Machine-learning estimates, not calculations

We ran ML-estimated r2SCAN+rVV10 on ZrSiS(001) (P4/nmm) deposited on CaZn2P2(10-11) (P-3m1) (remark: this method failed a lab check: work of separation) and found that its work of separation is 0.44 J m⁻².

When P2/c GdTaO4(001) on R-3c NaNO3(10-11) is calculated with ML-estimated r2SCAN+rVV10, the work of separation is 0.64 J m⁻².